TiGeSO7 (P-1); ML-r²SCAN; predicted band gap 3.11 eV
B2SO6 (R32); ML-HSE06; electronic permittivity 2.42
GaGeNbO6 (I-4); ML-r2SCAN and HSE06; electronic permittivity 4.31
amorphous Ge45As28Te27; ML-r2SCAN+rVV10 (remark: a learned potential made the glass); density 5.30 g/cm³
Os2GeAl3 (C2); ML-HSE06; predicted band gap 0.80 eV
crystalline W3ReC4 on amorphous Al2O3; ML-r²SCAN (remark: a learned potential made the glass); unrelaxed work of separation 1.16 J/m²
Mn3Au gate on Al2O3, with 2 O/nm² at the interface; ML-r²SCAN (remark: a learned potential made the glass; this method failed a lab check); effective work function 4.71 eV
amorphous Ga0.9Si0.1O1.13N0.28 on 4H-SiC; ML-r2SCAN with hybrid band edges (remark: a learned potential made the glass; this method failed a lab check); electron barrier -0.89 eV
SbAsS4 (P-1), Sb-on-S antisite (SbS); ML-r2SCAN+rVV10 with HSE06 band edges (remark: further charges may be stable); transition level above valence band (+1/0) 1.06 eV
glassy GeAsSeS (atomic ratio Ge:As:Se:S = 25:11:42:22); ML-HSE06 (remark: a learned potential made the glass); predicted gap without tail states 2.44 eV
Hf3RuOs2Co3 (Pmma), (201) surface; ML-r²SCAN; work function 4.32 eV
PdLi2C2 (P-3m1); ML-r²SCAN; mean lattice thermal conductivity with one isotope of each element at 300 K by the Boltzmann equation in r2SCAN 13.0 W/(m K)